Estimated by a model fitted to DFT

monoclinic ZrO2 in P21/c, Fe on Zr's site next to interstitial H
functional: ML-predicted HSE06
binding energy (Fe_Zr²⁻ + Hᵢ¹⁻ → (Fe_Zr–Hᵢ)³⁻, positive = bound): -0.22 eV

monoclinic HfO2 in P21/c, Sr on Hf's site next to interstitial Ni
functional: ML-estimated HSE06
binding energy (neutral pair from neutral constituents, positive = bound): 4.55 eV

rutile GeO2 in P42/mnm, As on Ge's site next to Se on O's site
functional: estimated HSE06
binding energy (neutral pair from neutral constituents, positive = bound): 0.21 eV

diamond (C), Al-Li pair (Al_C–Liᵢ)
functional: ML-HSE06
binding energy (Al_C⁰ + Liᵢ¹⁺ → (Al_C–Liᵢ)¹⁺, positive = bound): 1.33 eV

2H-MoS2 in P63/mmc, Nb on Mo's site next to interstitial Cu
functional: ML-predicted HSE06
binding energy (neutral pair from neutral constituents, positive = bound): 1.69 eV

wurtzite AlN in P63mc, Ge on Al's site next to Ni on Al's site
functional: surrogate HSE06
binding energy (Ge_Al¹⁻ + Ni_Al¹⁻ → (Ge_Al–Ni_Al)²⁻, positive = bound): 0.18 eV

Si2N2O in Cmc21, Cl on O's site next to Zr on Si's site
functional: ML-HSE06
binding energy (Cl_O¹⁻ + Zr_Si⁰ → (Cl_O–Zr_Si)¹⁻, positive = bound): 0.83 eV

zinc blende InP, Zn-O pair (Zn_In–Oᵢ)
functional: ML-estimated HSE06
binding energy (neutral pair from neutral constituents, positive = bound): 0.12 eV

cubic Sc₂O₃ in Ia3̄, cubic, Cl-Mg pair (Cl_O–Mg_Sc)
functional: ML-estimated HSE06
binding energy (Cl_O¹⁺ + Mg_Sc¹⁺ → (Cl_O–Mg_Sc)²⁺, positive = bound): 1.06 eV

cuprite Cu₂O, Mg-Sr pair (Mg_Cu–Sr_Cu)
functional: ML-predicted HSE06
binding energy (Mg_Cu¹⁺ + Sr_Cu¹⁺ → (Mg_Cu–Sr_Cu)²⁺, positive = bound): -0.09 eV

rhombohedral LaAlO₃, Cu-Si pair (Cu_La–Si_Al)
functional: ML-HSE06
binding energy (Cu_La⁰ + Si_Al¹⁺ → (Cu_La–Si_Al)¹⁺, positive = bound): 0.27 eV

alpha-quartz SiO₂ in P3₂21, trigonal, Nb-F pair (Nb_Si–Fᵢ)
functional: ML-predicted HSE06
binding energy (Nb_Si⁰ + Fᵢ¹⁻ → (Nb_Si–Fᵢ)¹⁻, positive = bound): 0.81 eV

α-Al₂O₃ in R3̄c, rhombohedral, F-S pair (F_O–S_O)
functional: estimated HSE06
binding energy (F_O¹⁺ + S_O⁴⁺ → (F_O–S_O)⁵⁺, positive = bound): -0.99 eV

zinc-blende GaAs in F-43m, La on Ga's site next to interstitial Cu
functional: ML-HSE06
binding energy (n-type limit, EF = Ec, positive = bound): 0.24 eV

2H-WS₂, Ga-vacancy pair (Ga_W–v_S)
functional: ML-predicted HSE06
binding energy (EF = Ev + Eg/2, positive = bound): 0.62 eV

rutile TiO₂ in P4₂/mnm, tetragonal, Cl-F pair (Cl_O–F_O)
functional: estimated HSE06
binding energy (neutral pair from neutral constituents, positive = bound): 0.01 eV

alpha-SnO in P4/nmm, interstitial Fe next to interstitial H
functional: estimated HSE06
binding energy (Feᵢ²⁺ + Hᵢ¹⁺ → (Feᵢ–Hᵢ)³⁺, positive = bound): -0.19 eV

wurtzite GaN in P63mc, Sn on Ga's site next to interstitial Cu
functional: ML-HSE06
binding energy (neutral pair from neutral constituents, positive = bound): 0.93 eV

2H-WSe₂, Al-Na pair (Al_W–Na_W)
functional: ML-predicted HSE06
binding energy (Al_W⁰ + Na_W⁰ → (Al_W–Na_W)⁰, positive = bound): 1.53 eV

monoclinic HfZrO₄ in Pc, monoclinic, Mg-Zn pair (Mg_Hf–Zn_Zr), ordered mixed crystal
functional: estimated HSE06
binding energy (neutral pair from neutral constituents, positive = bound): 1.4 eV

rutile SnO₂, F-Se pair (F_O–Se_O)
functional: ML-predicted HSE06
binding energy (p-type limit, EF = Ev, positive = bound): -0.92 eV

4H-SiC in P63mc, Ge on Si's site next to interstitial Cu
functional: ML-estimated HSE06
binding energy (EF = Ev + Eg/2, positive = bound): 0.09 eV

zinc blende SiGe, complex formed by C replacing Si and vanadium replacing Si, ordered mixed crystal
functional: ML-estimated HSE06
binding energy (n-type limit, EF = Ec, positive = bound): 0.12 eV

zinc blende GaP in F4̄3m, cubic, C-Nb pair (C_P–Nb_Ga)
functional: ML-HSE06
binding energy (neutral pair from neutral constituents, positive = bound): 1.63 eV